# Approximate values from a learned model

When a substitutional Hf impurity at the Mg site (HfMg) in potassium trifluoromagnesate (Pm-3m) is calculated with ML-r2SCAN with HSE06 band edges (remark: further charges may be stable), the trap level Et − Ev (+/0) is 7.71 eV.